Crystal	Symmetry	Functional	ΔHf [eV atom⁻¹]
cubic Mg4ScLi3	Im-3m	ML-r2SCAN	0.01
monoclinic HgSrAs2O7	P21/c	ML-r2SCAN+U	-1.73
hexagonal Nb4SiC2	P63/mmc	ML-r2SCAN	-0.58
monoclinic Al4Ga3Cu7	C2/m	ML-r2SCAN	-0.12
Cs2BaI4	C2/m	ML-r2SCAN+rVV10	-1.86
triclinic Sn2Zn3BeS6	P-1	ML-HSE06	-0.74
monoclinic Fe5Ag2NaS9	P21	ML-r2SCAN+rVV10	-0.53
rhombohedral Zn3Y2LaF18	R-3	ML-r2SCAN+U	-3.15
Mg2ZnAl3	R-3m	ML-r2SCAN	-0.02
orthorhombic Rh5Ir5Ag2Ta4	Pmmm	ML-r2SCAN	-0.53
C15H13FO5S	P-1	ML-r2SCAN+rVV10	-0.31
tetragonal SrTl2P2O7	I4/mmm	ML-r2SCAN	-2.33